Machine-learning estimates, not calculations

- θ-Al2O3, Be on the Al sublattice as a nearest neighbour of the Mo-on-Al substitution: ML-HSE06 binding energy at E_F = the valence band's top -0.11 eV
- bulk 2H-MoS2, O on S's site next to Sr on Mo's site: estimated HSE06 (remark: shallow levels aren't counted) transition level above valence band (0/-1) 0.44 eV
- rhombohedral LaAlO3, interstitial Be next to As at a site normally held by Al: ML-predicted HSE06 binding energy with the Fermi level at mid-gap -0.48 eV
- TiSi2 [Fddd], Br_Ti with a neighbouring V_Ti, C54: surrogate r2SCAN migration barrier 3.93 eV
- monoclinic HfO2, Mo_Hf-Sc_Hf pair: ML-predicted HSE06 pair binding energy for a Fermi level at the conduction band's bottom -0.42 eV
- quartz-type GeO2, Ba on Ge's site next to In on Ge's site: surrogate HSE06 fixed-charge binding energy for Ba_Ge(0) + In_Ge(-1) → Ba_Ge–In_Ge(-1) 0.95 eV
- β-Ga2O3, Al occupying one Ga site with the K_Ga substitutional defect as its nearest neighbour: estimated HSE06 binding energy (attraction positive) for Al_Ga(0) + K_Ga(-2) → Al_Ga–K_Ga(-2) 0.11 eV
- zinc-blende SiGe, As on Si's site next to interstitial Cr, an ordered alloy: ML-HSE06 neutral binding energy 0.31 eV
- wurtzite GaN, Fe interstitial paired with substitutional Si on the Ga site at nearest-neighbour distance: surrogate HSE06 fixed-charge binding energy for Si_Ga(+1) + Fe_i(0) → Si_Ga–Fe_i(+1) 0.06 eV
- silicon, Au occupying one Si site as a nearest neighbour of Fe occupying one Si site: ML-predicted HSE06 (remark: shallow levels aren't counted) thermodynamic charge transition level (0/-1) from the valence band 0.68 eV
- cubic diamond (C), Ba on C's site next to Sn on C's site: ML-estimated HSE06 (remark: shallow levels aren't counted) -1/-2 level, VBM-referenced 4.76 eV
- zinc-blende GaAs [F-43m], Se on the As sublattice directly beside interstitial Li: ML-estimated HSE06 Fermi-level-dependent binding energy at the conduction band's bottom -0.12 eV
- 3C-SiC [F-43m], interstitial K beside Sc in place of one Si atom: ML-HSE06 (remark: shallow levels aren't counted) transition level above valence band (+1/0) 0.11 eV
- alpha-quartz SiO2 [P3221], complex of the C_i defect and Sn substituting for Si at nearest-neighbour separation: ML-estimated HSE06 (remark: shallow levels aren't counted) transition level below conduction band (0/-1) 2.6 eV
- romarchite (SnO), Hf at a Sn site next to N substituting for O: ML-HSE06 E_B (neutral) 0.22 eV
- SrTiO3 [I4/mcm], diffusing Cd interstitials in the 0 charge state, tetragonal: ML-estimated r2SCAN diffusion barrier 1.15 eV